Surrogate-model predictions

According to ML-predicted r2SCAN+rVV10, the Ge(111) [Fd-3m]/K2PtCl6(100) [Fm-3m] interface has an ideal work of separation of 0.35 J/m^2. According to ML-predicted r2SCAN+rVV10, Cmcm VB(001) on Pnma YCuS2(001) (remark: this method failed a lab check: work of separation) has an ideal work of separation of 1.25 J/m^2. According to ML-predicted r2SCAN+rVV10, the NdCd(110) [Pm-3m]/BaWO4(001) [I4_1/a] interface (remark: this method failed a lab check: work of separation) has an ideal work of separation of 0.97 J/m^2. According to ML-predicted r2SCAN+rVV10, the RuO2(110) [P4_2/mnm]/SmRh(100) [Pm-3m] interface has an ideal work of separation of 4.53 J/m^2. According to ML-predicted r2SCAN+rVV10, the Pt2Ge(10-11) [P-62m]/V2AlC(0001) [P6_3/mmc] interface has an ideal work of separation of 4.67 J/m^2. At the ML-predicted r2SCAN+rVV10 level, the YbSi2(11-21) [P6/mmm]/ZrS(001) [P4/nmm] interface shows an ideal work of separation of 0.97 J/m^2. According to ML-predicted r2SCAN+rVV10, K(110) on top of AlF3(11−20) (remark: this method failed a lab check: a work of adhesion's change between two substrates) has an ideal work of separation of 0.58 J/m^2. At the ML-predicted r2SCAN+rVV10 level, Rh(111) on top of Ta2O5(100) (remark: this method failed a lab check: a work of adhesion's change between two substrates) shows an ideal work of separation of 1.25 J/m^2. At the ML-predicted r2SCAN+rVV10 level, the Mo2C(101) [Pbcn]/BAsO4(100) [I-4] interface (remark: this method failed a lab check: work of separation) shows an ideal work of separation of 2.25 J/m^2. According to ML-predicted r2SCAN+rVV10, Cmcm SrSn(001) on Fm-3m Cu(111) has an ideal work of separation of 1.74 J/m^2. According to ML-predicted r2SCAN+rVV10, the Fe2B(001) [I4/mcm]/LiTa3O8(110) [C2/c] interface (remark: this method failed a lab check: work of separation) has an ideal work of separation of 1.41 J/m^2. At the ML-predicted r2SCAN+rVV10 level, the YGe(001) [Cmcm]/AgBr(110) [Fm-3m] interface (remark: this method failed a lab check: work of separation) shows an ideal work of separation of 1.5 J/m^2. At the ML-predicted r2SCAN+rVV10 level, the ZrRu(100) [Pm-3m]/SrO2(001) [I4/mmm] interface (remark: this method failed a lab check: work of separation) shows an ideal work of separation of 7.46 J/m^2. At the ML-predicted r2SCAN+rVV10 level, P21/c MoO2(010) on Pm-3m NdHg(110) shows an ideal work of separation of 2.28 J/m^2. At the ML-predicted r2SCAN+rVV10 level, the AuSn(10-11) [P6_3/mmc]/Ni(110) [Fm-3m] interface shows an ideal work of separation of 3.2 J/m^2. According to ML-predicted r2SCAN+rVV10, the Ir(110) [Fm-3m]/KPrO2(10-14) [R-3m] interface (remark: this method failed a lab check: work of separation) has an ideal work of separation of 1.47 J/m^2. According to ML-predicted r2SCAN+rVV10, the WSi2(001) [I4/mmm]/Zr2Si(101) [I4/mcm] interface has an ideal work of separation of 3.95 J/m^2. At the ML-predicted r2SCAN+rVV10 level, the Sc3InN(111) [Pm-3m]/HfRu(110) [Pm-3m] interface shows an ideal work of separation of 3.46 J/m^2. At the ML-predicted r2SCAN+rVV10 level, the NiSi(111) [Pnma]/Co(10-10) [P6_3/mmc] interface shows an ideal work of separation of 4.19 J/m^2. According to ML-predicted r2SCAN+rVV10, the TaN(10-10) [P-6m2]/TbZn(100) [Pm-3m] interface has an ideal work of separation of 3.1 J/m^2. According to ML-predicted r2SCAN+rVV10, the VRh3(100) [Pm-3m]/Pd4Se(001) [P-42_1c] interface has an ideal work of separation of 4.83 J/m^2. At the ML-predicted r2SCAN+rVV10 level, the AlInAs2(100) [P-4m2] [zincblende (110)]/CaSnO3(010) [Pnma] interface shows an ideal work of separation of 1.55 J/m^2. According to ML-predicted r2SCAN+rVV10, Pbca HfO2(010) on R-3 ZnPtF6(01-12) has an ideal work of separation of 1.6 J/m^2. According to ML-predicted r2SCAN+rVV10, the ThTe(110) [Pm-3m]/WSi2(110) [I4/mmm] interface has an ideal work of separation of 2.5 J/m^2. According to ML-predicted r2SCAN+rVV10, the FeB(210) [Pnma]/FeNi3(100) [Pm-3m] interface has an ideal work of separation of 4.51 J/m^2. At the ML-predicted r2SCAN+rVV10 level, the PtSe2(0001) [P-3m1]/K3As(0001) [P6_3/mmc] interface (remark: this method failed a lab check: work of separation) shows an ideal work of separation of 0.56 J/m^2. According to ML-predicted r2SCAN+rVV10, the TaRu(110) [P4/mmm]/Hf(10-10) [P6_3/mmc] interface has an ideal work of separation of 4.39 J/m^2. At the ML-predicted r2SCAN+rVV10 level, the Ag2MoO4(110) [Fd-3m]/Rb2O(110) [Fm-3m] interface shows an ideal work of separation of 1.28 J/m^2. At the ML-predicted r2SCAN+rVV10 level, the YSi2(10-11) [P6/mmm]/NiSb(10-10) [P6_3/mmc] interface shows an ideal work of separation of 1.36 J/m^2. According to ML-predicted r2SCAN+rVV10, the Mo(110) [Im-3m]/Ag3AsS4(010) [Pmn2_1] interface (remark: this method failed a lab check: work of separation) has an ideal work of separation of 2.66 J/m^2. According to ML-predicted r2SCAN+rVV10, the Ba3As2O8(0001) [R-3m]/K3P(10-10) [P6_3/mmc] interface has an ideal work of separation of 0.83 J/m^2. At the ML-predicted r2SCAN+rVV10 level, the AuBr(001) [P4_2/ncm]/InGaO3(11-20) [P6_3/mmc] interface shows an ideal work of separation of 0.3 J/m^2.